Learned estimates of DFT results (not calculations).

## Rh2SnTe (P-6m2)
ML-DFT-r2SCAN results
average interband ε₂ between 800 and 2500 nm: 24.2

## La6Y6ThZr3N16 (Cmmm, orthorhombic)
ML-DFT-r2SCAN results
average interband ε₂ between 800 and 2500 nm: 3.8

## Ba8Ga21Ag2Se2 (I4/mmm, tetragonal)
ML-DFT-r2SCAN results
average interband ε₂ between 800 and 2500 nm: 30.2

## CaPd6Au6 (Immm, orthorhombic)
ML-DFT-r2SCAN results
average interband ε₂ between 800 and 2500 nm: 34.9